# A fitted model's guesses for materials that may not exist (not simulated directly)

At the ML-r2SCAN+rVV10 with HSE06 band edges level, TiN(001) on YF3(010) (β-YF3 structure) shows an electron barrier of 2.3 eV. According to ML-r2SCAN+rVV10 with HSE06 band edges, W(110) on YVO4(100) (zircon structure) has an electron barrier of 0.4 eV. At the ML-r2SCAN+rVV10 with HSE06 band edges level, Pt3Sn(111) on NaF(110) (rock salt structure) shows an electron barrier of 3.9 eV. According to ML-r2SCAN+rVV10 with HSE06 band edges, Pd(001) on Si3N4(0001) (β-silicon nitride structure) has an electron barrier of 4.2 eV. According to ML-r2SCAN+rVV10 with HSE06 band edges, the Cu(001)/Si2N2O(010) interface has an electron barrier of 4.2 eV. According to ML-r2SCAN+rVV10 with HSE06 band edges, the Os(0001)/CaF2(110) interface has an electron barrier of 4.6 eV. According to ML-r2SCAN+rVV10 with HSE06 band edges, the Sb(0001)/ZnWO4(010) interface has an electron barrier of 0.9 eV. At the ML-r2SCAN+rVV10 with HSE06 band edges level, the Ni(001)/diamond-type C(001) interface shows an electron barrier of 4.4 eV. At the ML-r2SCAN+rVV10 with HSE06 band edges level, the Ag(111)/K-terminated KMgF3(001) interface shows an electron barrier of 5.5 eV. According to ML-r2SCAN+rVV10 with HSE06 band edges, the RuAl(110)/LiTaO3(10−10) interface has an electron barrier of 1.4 eV. At the ML-r2SCAN+rVV10 with HSE06 band edges level, the Os(0001)/SrMoO4(001) interface shows an electron barrier of 1.2 eV. At the ML-r2SCAN+rVV10 with HSE06 band edges level, Cd(0001) on BaO-ended BaZrO3(001) (cubic perovskite structure) shows an electron barrier of 1.8 eV. According to ML-r2SCAN+rVV10 with HSE06 band edges, the CuPd(110)/LiTaO3(10−10) interface has an electron barrier of 1.9 eV. According to ML-r2SCAN+rVV10 with HSE06 band edges, the Rh(001)/AlPO4(10−12) interface has an electron barrier of 3.2 eV. At the ML-r2SCAN+rVV10 with HSE06 band edges level, the Os(0001)/Hf-terminated SrHfO3(010) interface shows an electron barrier of 2.7 eV. According to ML-r2SCAN+rVV10 with HSE06 band edges, the TiN(001)/HfSiO4(101) interface has an electron barrier of 2.8 eV. According to ML-r2SCAN+rVV10 with HSE06 band edges, the Cu(111)/rutile-type TiO2(100) interface has an electron barrier of 0.3 eV. At the ML-r2SCAN+rVV10 with HSE06 band edges level, the TiAl(101)/4H-type SiC(11−20) interface shows an electron barrier of 1.3 eV. According to ML-r2SCAN+rVV10 with HSE06 band edges, the Sb(0001)/polar orthorhombic hafnia-type ZrO2(100) interface has an electron barrier of 1.7 eV. At the ML-r2SCAN+rVV10 with HSE06 band edges level, the Pt3Sn(111)/SnO2(100) interface shows an electron barrier of 0.0 eV. At the ML-r2SCAN+rVV10 with HSE06 band edges level, the Y(0001)/MgF2(110) interface shows an electron barrier of 1.9 eV. According to ML-r2SCAN+rVV10 with HSE06 band edges, the Cu(001)/LiYF4(101) interface has an electron barrier of 4.0 eV. At the ML-r2SCAN+rVV10 with HSE06 band edges level, the Be(0001)/Sr-terminated SrSnO3(010) interface shows an electron barrier of 0.4 eV. According to ML-r2SCAN+rVV10 with HSE06 band edges, the In(101)/Ti-terminated PbTiO3(100) interface has an electron barrier of 0.6 eV.